Estimated by a model fitted to DFT

Within ML-r2SCAN+rVV10, the Sr-ended cubic perovskite-type SrMoO₃(001)–CuZn(110) interface (remark: this method has passed no lab check, and failed one on pairs that react) is found to have a work of separation of 1.17 J/m².
Within ML-r2SCAN+rVV10, a monoclinic CoGe(001)/cubic CsPbBr₃(100) stack (remark: this method failed a lab check: work of separation) is found to have a work of separation of 1.23 J/m².